Properties predicted by machine learning (not simulated directly).

Calculations on Au3Sc6Sr2 in P-62m with ML-DFT-r2SCAN yield a real part of the dielectric function at 633 nm of -3.6.